Rough figures, taken from calculations and perturbed at random

crystal	space group	system	functional	remark	result
rutile SnO$_2$	P4$_2$/mnm	Zn$_{\mathrm{Sn}}$-N$_{\mathrm{O}}$ pair	approximate HSE06 hybrid DFT	-	complex binding energy (N$_{\mathrm{O}}^{0}$ + Zn$_{\mathrm{Sn}}^{-2}$ → (N$_{\mathrm{O}}$-Zn$_{\mathrm{Sn}}$)$^{-2}$, isolated defects minus complex) 0.65 eV
2H-MoS$_2$	-	Ti$_{\mathrm{Mo}}$-P$_{\mathrm{S}}$ pair	approximate HSE06 hybrid DFT	at or just beyond a band edge in HSE06	acceptor level (0/-1) above E$_v$ 0.15 eV
cubic BAs	F$\bar{4}$3m	H$_{\mathrm{i}}$-Va$_{\mathrm{As}}$ pair	approximate HSE06 hybrid DFT	v_As–H_i(0) can rearrange into a lower defect; v_As–H_i(-1) can rearrange into a lower defect; v_As–H_i can rearrange into a lower defect	acceptor level (0/-1) above E$_v$ 1.33 eV
bixbyite In$_2$O$_3$	-	Hf$_{\mathrm{In}}$-F$_{\mathrm{O}}$ pair	approximate HSE06 hybrid DFT	-	complex binding energy (neutral defects, isolated defects minus complex) -0.56 eV
InGaZnO$_4$	P2/m	H$_{\mathrm{i}}$-W$_{\mathrm{In}}$ pair, an ordered alloy	approximate HSE06 hybrid DFT	-	complex binding energy (W$_{\mathrm{In}}^{+1}$ + H$_{\mathrm{i}}^{+1}$ → (W$_{\mathrm{In}}$-H$_{\mathrm{i}}$)$^{+2}$, isolated defects minus complex) -0.41 eV
zinc-blende InP	F-43m	Si on In's site next to a vacancy of P	approximate HSE06 hybrid DFT	-	complex binding energy (E$_F$ at the VBM, isolated defects minus complex) -0.81 eV
LiTaO3	R3c	Mn migration by the interstitial mechanism, rhombohedral, charge +2, unpaired electrons: 5	approximate r2SCAN meta-GGA	-	3D migration energy barrier E$_m$ 2.11 eV
diamond cubic Si	Fd$\bar{3}$m	Li$_{\mathrm{i}}$-Au$_{\mathrm{Si}}$ pair	approximate HSE06 hybrid DFT	-	donor level (+1/0) above E$_v$ 0.72 eV
cubic GaAs	-	H$_{\mathrm{i}}$-C$_{\mathrm{As}}$ pair	approximate HSE06 hybrid DFT	-	complex binding energy (E$_F$ at midgap, isolated defects minus complex) 1.3 eV
monoclinic ZrO$_2$	-	F$_{\mathrm{i}}$-Sr$_{\mathrm{Zr}}$ pair	approximate HSE06 hybrid DFT	Sr_Zr–F_i can rearrange into a lower defect; F_i can rearrange into a lower defect	complex binding energy (E$_F$ at the CBM, isolated defects minus complex) 0.44 eV
sapphire (Al$_2$O$_3$)	-	Hf$_{\mathrm{Al}}$-Hf$_{\mathrm{Al}}$ pair	approximate HSE06 hybrid DFT	-	double donor level (+2/+1) above E$_v$ 5.08 eV
ordered Hf$_{0.5}$Zr$_{0.5}$O$_2$	Pc	Y$_{\mathrm{Zr}}$-N$_{\mathrm{O}}$ pair, an ordered alloy	approximate HSE06 hybrid DFT	-	transition level (0/-2) above E$_v$ 1.8 eV
bixbyite Sc$_2$O$_3$	Ia$\bar{3}$	interstitial F diffusion, -1 charge state	approximate r2SCAN meta-GGA	-	3D migration energy barrier E$_m$ 1.42 eV
hexagonal GaN	-	F$_{\mathrm{i}}$-F$_{\mathrm{i}}$ pair	approximate HSE06 hybrid DFT	the host may rearrange around F_i–F_i(0); F_i can rearrange into a lower defect	complex binding energy (neutral defects, isolated defects minus complex) 1.88 eV
C-type Y$_2$O$_3$	-	O$_{\mathrm{i}}$-Hf$_{\mathrm{Y}}$ pair	approximate HSE06 hybrid DFT	-	transition level (+1/-1) above E$_v$ 1.8 eV
hexagonal La$_2$O$_3$	-	Zr$_{\mathrm{La}}$-Si$_{\mathrm{La}}$ pair	approximate HSE06 hybrid DFT	the host may rearrange around Si_La–Zr_La(-2)	complex binding energy (E$_F$ at the CBM, isolated defects minus complex) 0.45 eV